Machine-learning estimates, not calculations

1. Pm-3m VIr3(111) on R3m ZrCl2(0001): ML-estimated r2SCAN+rVV10 (remark: this method failed a lab check: work of separation) ideal work of separation 0.4 J/m^2
2. Pm-3m CuAu3(110) on Pnma PtSi(011): ML-estimated r2SCAN+rVV10 ideal work of separation 2.5 J/m^2
3. tetragonal Zr₂Ni(211)/cubic LaTe(100) interface: ML-estimated r2SCAN+rVV10 ideal work of separation 1.8 J/m^2
4. cubic Fe(110)/monoclinic Al₂O₃(100) interface: ML-estimated r2SCAN+rVV10 (remark: this method failed a lab check: work of separation) ideal work of separation 0.8 J/m^2